Surrogate-model predictions for materials that may not exist

Task: estimate the ML-r2SCAN+rVV10 result for C6H4Br2CuN2S (No. 11).
Answer: splitting between the top valence band and the next same-spin band 0.00 eV

Q: What does ML-r2SCAN+U+rVV10 give for MnBrH2 (No. 12)?
A: The splitting between the top valence band and the next same-spin band is 0.16 eV.

Task: estimate the ML-r2SCAN+U result for NaCo(SO4)2 (No. 12).
Answer: splitting between the top valence band and the next same-spin band 0.11 eV

Q: What does ML-r2SCAN+rVV10 give for TlKOs2O8 (C2/m)?
A: The splitting between the top valence band and the next same-spin band is 0.19 eV.

Task: estimate the ML-r2SCAN+U result for Na9Mn6Co3Hg2O26 (C2/c).
Answer: splitting between the top valence band and the next same-spin band 0.00 eV

Q: What does ML-r2SCAN+U+rVV10 give for the sodium cerium bromide Na3CeBr6 (No. 2)?
A: The splitting between the top valence band and the next same-spin band is 1.22 eV.

Task: estimate the ML-r2SCAN result for Cu2GeSeS2 (No. 9).
Answer: splitting between the top valence band and the next same-spin band 0.02 eV

Task: estimate the ML-r2SCAN+U result for the neodymium magnesium manganese oxide Nd2MgMnO6 (No. 14).
Answer: splitting between the top valence band and the next same-spin band 0.00 eV